Approximate values: calculated results with some random noise added.

Note that the approximate HSE06 with spin–orbit coupling valence band lineup (first layer measured from the second layer) for GaAs1−xPx (x = 0.5)/Al0.375Ga0.625P0.6875Sb0.3125 on GaAs0.5P0.5(001) is -0.45 eV.
When InxAl1−xSb (x = 0.375)/AlSb on In0.375Al0.625Sb(110) is treated with approximate HSE06 with spin–orbit coupling, the valence band lineup (first layer measured from the second layer) is 0.14 eV.
For InxAl1−xAs (x = 0.4375)/In0.5625Al0.4375As0.625P0.375 on InP(001), the valence band lineup (first layer measured from the second layer) expected from approximate HSE06 with spin–orbit coupling is about 0.19 eV.
Entry for ZnS0.25Te0.75/CdS0.0625Se0.9375 on GaSb(001): approximate HSE06 with spin–orbit coupling valence band lineup (first layer measured from the second layer) = 0.6 eV.
In the case of InP1−xSbx (x = 0.375)/InxGa1−xAs (x = 0.75) on InAs(001), the valence band lineup (first layer measured from the second layer) from approximate HSE06 with spin–orbit coupling is 0.16 eV.
We report the approximate HSE06 with spin–orbit coupling valence band lineup (first layer measured from the second layer) for InSb/InxGa1−xSb (x = 0.6875) on In0.6875Ga0.3125Sb(001) as about 0.1 eV.
Turning to ZnxMg1−xS (x = 0.3125)/MgS on GaAs(001), the approximate HSE06 with spin–orbit coupling valence band lineup (first layer measured from the second layer) amounts to 0.6 eV.
The predicted valence band lineup (first layer measured from the second layer) for La0.5Y0.5Al0.25Sc0.75O3/LaSc0.75Y0.25O3 on PbSn0.5Ti0.5O3(001), using approximate dielectric-dependent hybrid with spin–orbit coupling, is about -0.2 eV.
For InAs1−xSbx (x = 0.25)/InxAl1−xSb (x = 0.0625) on Al0.75Ga0.25Sb(001), the valence band lineup (first layer measured from the second layer) expected from approximate HSE06 with spin–orbit coupling is about 0.0 eV.
